Bi4Au3PdBa2 in C2, monoclinic, Au_i migration, path: the easiest
functional: ML-r2SCAN on a learned potential's paths
migration energy barrier: 0.28 eV

Im-3m V(110)/R-3m Bi2Se3(0001) stack
functional: ML-r2SCAN+rVV10 with HSE06 band edges
remark: this method failed a lab check
n-SBH: -0.59 eV

Mg4Ca3Si3SeS12(100) in Pnma, orthorhombic
functional: an ML model of the study of adsorption in HSE06 (starting from r2SCAN's structures)
adsorption energy E_ads of S at the HSE06 level: 0.48 eV

amorphous Al0.74Y0.16Hf0.1O1.39N0.1
functional: ML-r2SCAN meta-GGA
remark: a learned potential made the glass
dielectric constant κ (static): 11.4

LiGe2BO6 in C2/c, monoclinic
functional: ML-r2SCAN meta-GGA
formation enthalpy: -2.06 eV per atom

Ni13Ga2CaAs4 in P4/mmm, tetragonal
functional: ML-r2SCAN meta-GGA
formation enthalpy: -0.35 eV per atom

AlGaBaS4 in P4/nbm, tetragonal
functional: ML-r2SCAN meta-GGA
remark: without LO-TO splitting
highest optical phonon frequency at Γ: 477 cm^-1

F-43m GaSb(110) deposited on Fdd2 Ag2O3(110)
functional: ML-r2SCAN+rVV10
remark: this method failed a lab check
ideal work of separation (W_sep): 4.30 J/m²

Tl6Te3S in C2/m, monoclinic
functional: ML-HSE06 hybrid DFT
predicted VBM–CBM gap: 0.26 eV

Hg0.4375Mg0.5625Te/InSb on In0.75Ga0.25Sb(001)
functional: ML-HSE06 with spin–orbit coupling
remark: this method failed a lab check
conduction band offset Ec(InSb) − Ec(Hg0.4375Mg0.5625Te): -0.41 eV

MgCu2S2 in R-3m, rhombohedral
functional: ML-HSE06+D3
predicted VBM–CBM gap: 2.20 eV

1L-MoSSe (Se side down) on a Ni(111) electrode
functional: ML-r2SCAN+rVV10
energy per unit area to separate the interface into unrelaxed slabs: 1.20 J/m²

Mg2InO5B in P2/m, monoclinic
functional: ML-r2SCAN meta-GGA
hole mass: 4.1 m0

a-AlO1.09N0.27 deposited on GaN
functional: ML-r2SCAN with hybrid band edges
remark: a learned potential made the glass; this method failed a lab check
CBO (Al1O1.09N0.27 relative to GaN): 2.16 eV

C2/m TaAs2(100)/Pnma NdScO3(100) stack
functional: ML-r2SCAN+rVV10 with HSE06 band edges
remark: this method failed a lab check; 4f levels left out
n-SBH: 2.42 eV

scandium orthotantalate in C2/m, monoclinic
functional: ML-r2SCAN meta-GGA
isotopically pure average lattice thermal conductivity at room temperature (r2SCAN, BTE): 10.0 W/m·K

SnAl2S in I-42d, tetragonal, neutral vacant sulfur site (Va_S), S-rich
functional: ML-HSE06 hybrid DFT
formation enthalpy: 3.70 eV

Mn4CS3 in C2/m
functional: ML-r2SCAN meta-GGA
formation enthalpy: -0.65 eV per atom

amorphous Mo73W27 (at.%)
functional: ML-r2SCAN meta-GGA
remark: a learned potential made the glass
dens.: 12.37 g/cm^3

amorphous Al2O3–SnO2–Lu2O3 (44 mol% Al2O3, 40 mol% SnO2, 16 mol% Lu2O3)
functional: ML-r2SCAN with HSE06's shift
remark: a learned potential made the glass; this method failed a lab check
predicted Tauc bandgap Eg: 3.96 eV

amorphous MgO–SiO2–HfO2–ZrO2 (77 mol% MgO, 10 mol% SiO2, 7 mol% HfO2, 6 mol% ZrO2)
functional: ML-r2SCAN with HSE06's shift
remark: a learned potential made the glass; this method failed a lab check
predicted Tauc bandgap Eg: 5.17 eV

CaSnO3/PbHfO3 on BaZr0.75Sn0.25O3(001)
functional: an ML model of a dielectric-dependent hybrid with spin–orbit coupling
remark: this method failed a lab check
valence band offset Ev(CaSnO3) − Ev(PbHfO3): -1.26 eV

Fm-3m ZrC(100) on Pnma SrSnO3(010)
functional: ML-r2SCAN+rVV10
remark: this method failed a lab check
ideal work of separation (W_sep): 2.28 J/m²

YIrS in P213
functional: ML-r2SCAN meta-GGA
predicted VBM–CBM gap: 0.06 eV

Zn2TiTe4 in Cm
functional: ML-r2SCAN+rVV10
predicted VBM–CBM gap: 0.00 eV

GdCuPb in P21/c, (111) surface
functional: ML-r2SCAN meta-GGA
specific surface energy: 0.99 J/m²

CsCuS in Pnma
functional: ML-r2SCAN+rVV10
predicted VBM–CBM gap: 1.94 eV

Ta2IrB2 in Pnnm, (221) surface
functional: ML-r2SCAN meta-GGA
vacuum work function: 4.67 eV

SrFeO3 in P63/mmc, (10-11) surface
functional: ML-r2SCAN meta-GGA
r²SCAN ΔE_ads(S): -0.33 eV

CaNiGa2 in Cmcm
functional: ML-PBEsol with spin–orbit coupling
intrinsic resistivity at 300 K: 18.2 uOhm cm

interface between Rh(111) and Sn-ended 211 MAX-type Ti2SnC(0001)
functional: ML-r2SCAN+rVV10
remark: this method failed a lab check
separation work: 3.71 J/m²

Rh in Fm-3m, dilute Cu solute
functional: ML-r2SCAN meta-GGA
solution enthalpy referenced to the pure solute element: 0.30 eV